Estimated by a model fitted to DFT

Formula; Functional; Remark; Ideal work of separation [J/m2]
film of rhombohedral Ni3C(11-23) on hexagonal Co(10-10); estimated r2SCAN+rVV10; -; 4.2
film of tetragonal TaTe4(100) on cubic TaIr3(111); estimated r2SCAN+rVV10; -; 1.83
R-3m As(0001) on Fm-3m KI(100); estimated r2SCAN+rVV10; this method failed a lab check: work of separation; 0.22
film of cubic Rh2P(110) on cubic NbRh3(111); estimated r2SCAN+rVV10; -; 3.86
film of cubic YPd3(100) on cubic GaAs(100); estimated r2SCAN+rVV10; this method failed a lab check: work of separation; 2.89
film of tetragonal Cr5B3(101) on orthorhombic Na3AgO2(001); estimated r2SCAN+rVV10; this method failed a lab check: work of separation; 1.85
film of cubic Ir2P(110) on cubic Na2O(110); estimated r2SCAN+rVV10; this method failed a lab check: work of separation; 1.68
Cmcm TaB(111) on I4/mcm Zr2Si(101); estimated r2SCAN+rVV10; -; 3.96
film of cubic Cr(100) on orthorhombic RuGa2(010); estimated r2SCAN+rVV10; this method failed a lab check: work of separation; 2.92
film of tetragonal Co2B(101) on tetragonal SrS2(100); estimated r2SCAN+rVV10; this method failed a lab check: work of separation; 1.84
Pnma NiGe(101) on Pm-3m ZrRu(111); estimated r2SCAN+rVV10; -; 4.06
film of cubic NdPdBi(110) on cubic SiC2N4(100); estimated r2SCAN+rVV10; -; 1.18
film of orthorhombic RuB2(001) on tetragonal AlGaAs2(001) [zincblende (100)]; estimated r2SCAN+rVV10; this method failed a lab check: work of separation; 2.09
film of hexagonal V2AlC(0001) on orthorhombic BaCu2Se2(001); estimated r2SCAN+rVV10; this method failed a lab check: work of separation; 3.24
film of trigonal Ni2In3(10-10) on hexagonal BeO(10-10); estimated r2SCAN+rVV10; this method failed a lab check: work of separation; 1.08
film of tetragonal TiH2(112) on hexagonal Mg(0001); estimated r2SCAN+rVV10; -; 1.47